Task: estimate the ML-DD-RSH-CAM result for a missing Sb atom in chalcopyrite MgGeSb2 (remark: further charges may be stable).
Answer: E(+1/0) - E_VBM 0.17 eV

Task: estimate the ML-DD-RSH-CAM result for interstitial Be in Be20Te3P10S2 [P1] (remark: further charges may be stable).
Answer: E(+1/0) - E_VBM 1.65 eV

Task: estimate the ML-r2SCAN+rVV10 result for Ac4GeAsSe2 [C2].
Answer: unscreened plasma frequency 3.23 eV

Q: What does ML-r2SCAN+rVV10 give for amorphous As31Ag35Se34 (remark: a learned potential made the glass)?
A: The energy of formation from the elements is 0.01 eV/atom.